Surrogate-model predictions

cubic Ba3SnO(100)/FeB-type ZrGe(010) interface | ML-r2SCAN+rVV10 | work of separation 1.51 J/m²
cubic LaNi2(111)/trigonal TiS2(0001) interface | ML-r2SCAN+rVV10 (remark: this method failed a lab check: work of separation) | work of separation 1.69 J/m²
triclinic Nb2Se9(001)/zircon-type TaBO4(100) interface | ML-r2SCAN+rVV10 | work of separation 1.08 J/m²
Pca21 HfO2(100) on Fm-3m SnTe(100) | ML-r2SCAN+rVV10 | work of separation 0.44 J/m²
pyrite CoS2(100)/orthorhombic CaZrO3(100) interface | ML-r2SCAN+rVV10 (remark: this method failed a lab check: work of separation) | work of separation 0.77 J/m²
cubic InSb(100)/hexagonal LiO(10-12) interface | ML-r2SCAN+rVV10 | work of separation 1.33 J/m²
orthorhombic TiGe2(111)/rhombohedral Ni3Se2(11-20) interface | ML-r2SCAN+rVV10 | work of separation 2.71 J/m²
P63/mmc Ti(0001) on Fd-3m Pd13Te3(111) | ML-r2SCAN+rVV10 | work of separation 4.6 J/m²
La(111) on YF3(111) | ML-r2SCAN+rVV10 (remark: this method failed a lab check: a work of adhesion's change between two substrates) | work of separation 1.01 J/m²
Pm-3m LaPb3(110) on Fm-3m Pd(110) | ML-r2SCAN+rVV10 | work of separation 3.27 J/m²
rhombohedral Ti8C5(01-12)/half-Heusler LiAlSi(100) interface | ML-r2SCAN+rVV10 (remark: this method failed a lab check: work of separation) | work of separation 3.18 J/m²
tetragonal Mo3B2(110)/tetragonal Co2B(101) interface | ML-r2SCAN+rVV10 | work of separation 5.31 J/m²
tetragonal VNi3(112)/orthorhombic Ag3Sn(001) interface | ML-r2SCAN+rVV10 | work of separation 2.85 J/m²
Ag(111) on CoSi(001) | ML-r2SCAN+rVV10 (remark: this method has passed no lab check, and failed one on pairs that react) | work of separation 2.2 J/m²
hexagonal NiSb(10-10)/hexagonal NbN(10-10) interface | ML-r2SCAN+rVV10 | work of separation 0.68 J/m²
Fm-3m NbC(100) on Fd-3m LaMg2(111) | ML-r2SCAN+rVV10 | work of separation 2.08 J/m²
P63/mmc Tm(0001) on Fd-3m SrPd2(111) | ML-r2SCAN+rVV10 | work of separation 2.54 J/m²
trigonal BaMg2P2(0001)/ferroelectric orthorhombic ZrO2(100) interface | ML-r2SCAN+rVV10 | work of separation 1.34 J/m²
cubic Laves phase PrPt2(110)/monoclinic LaTaO4(001) interface | ML-r2SCAN+rVV10 (remark: this method failed a lab check: work of separation) | work of separation 1.9 J/m²
tetragonal Cu2ZnGeS4(001)/orthorhombic CaTiO3(010) interface | ML-r2SCAN+rVV10 | work of separation 0.96 J/m²
cubic CoSi2(110)/tetragonal WSi2(110) interface | ML-r2SCAN+rVV10 | work of separation 3.99 J/m²
P63/mmc NiSb(10-11) on P4/mmm CuAu(001) | ML-r2SCAN+rVV10 | work of separation 3.1 J/m²
P4/nmm PaAs2(001) on P6/mmm LaZn5(0001) | ML-r2SCAN+rVV10 | work of separation 1.48 J/m²
tetragonal Ta2B(101)/orthorhombic ZrGe2(001) interface | ML-r2SCAN+rVV10 | work of separation 3.44 J/m²